Estimates for ideal, clean interfaces

[ML-r²SCAN+rVV10] LaRu2 (111)/TaB2 (0001): W_sep = 4.29 J/m2